Formula, Space group, Case, Theory, Remark, Result
amorphous Hf75La14Al11 oxide, -, -, ML-r2SCAN+rVV10, a learned potential made the glass, ρ 8.45 g/cc
Ca2GeW2O10, P21/m, "Ge on Ca's site, in the growth that favours it most", ML-r2SCAN with HSE06 band edges, further charges may be stable, defect formation enthalpy with the Fermi energy at midgap 0.89 eV
Ge(111)/ScNi2Ga interface, -, -, ML-DFT (r2SCAN), -, interface energy -0.05 J m⁻²
InP(001)/Ag3In interface, -, -, ML-r2SCAN with HSE06 band edges, this method failed a lab check, Schottky barrier height for electrons 0.46 eV
Br5Cs2Li3, No. 12, -, ML-DFT (r2SCAN), -, ε_∞ (r2SCAN) 2.80
OTlY3(1 1 1) surface, No. 221, -, ML-r2SCAN+rVV10, -, E_vac − E_F 3.78 eV
Au6Ba5(0 1 0) surface, No. 65, -, ML-RPBE, -, E_ads of CO (RPBE) -0.45 eV
C24H19YO5S, No. 1, -, ML-r2SCAN+rVV10, -, effective mass of electrons 7.5 m_0
Ac2Na2O6Th, No. 5, -, ML-DFT (r2SCAN), -, modulus of elasticity in shear 32.6 GPa
monolayer WSSe (Se side down) on Ni(100), -, -, ML-r2SCAN+rVV10, -, unrelaxed work of adhesion 1.26 J m⁻²
Ba2OTe, No. 63, -, ML-DFT (r2SCAN), -, effective mass of electrons 0.48 m_0
Nb2NiSi2, C2/m, (31-1) surface, ML-DFT (r2SCAN), -, E_vac − E_F 4.54 eV
ZrO2(100) (P4_2/nmc)/Sr2ZnN2(001) (I4/mmm) heterojunction, -, -, ML-r2SCAN+rVV10 with HSE06 band edges, -, valence band offset ΔE_v (positive if lower in the substrate) -2.62 eV
Ca2HgF6, P-31m, (11-20) surface, ML-DFT (r2SCAN), -, surface energy 0.48 J m⁻²
Rb2HgZn3F12, P21/m, -, ML-hybrid DFT (HSE06), -, predicted bandgap energy 0.09 eV
P3TaZn2, No. 36, -, ML-DFT (r2SCAN), -, incompressibility 88 GPa
AgHf3Sb4Sr2, No. 115, -, ML-r2SCAN+rVV10, -, ħω_p 2.79 eV
crystalline Ti3AgN4/Al2O3 interface, -, -, ML-DFT (r2SCAN), a learned potential made the glass; this method failed a lab check, eWF 3.89 eV
GeHfNb2(1 0 4) surface, No. 123, -, ML-DFT-PBEsol, -, E_vac − E_F 4.25 eV
"amorphous SiO2/HfO2 with an oxide layer of Sn, at 3.6×10¹⁴ cations/cm²", -, -, ML-DFT (r2SCAN), a learned potential made the glass; this method failed a lab check; the HfO2 is largely crystalline, threshold voltage shift -0.016 V
amorphous Ni0.51Fe0.16Mo0.13P0.2, -, -, ML-DFT (r2SCAN), a learned potential made the glass; the modulus is about 15% above a fully relaxed glass's, elastic modulus (E) 137 GPa
Zr3GeC, Cmcm, -, ML-DFT (r2SCAN), -, modulus of elasticity in shear 95 GPa
"interface of β-Al0.75In0.5Ga0.75O3 with β-Y0.75Al1.25O3, coherently strained to (010)-oriented β-Al1.25Ga0.75O3", -, -, an ML model of a dielectric-dependent hybrid+SOC, this method failed a lab check, valence band offset ΔE_v (positive if lower in the second layer) 0.18 eV
amorphous P0.1Te0.55S0.35, -, -, ML-r2SCAN with HSE06's shift, a learned potential made the glass; this method failed a lab check, predicted Tauc band gap 0.69 eV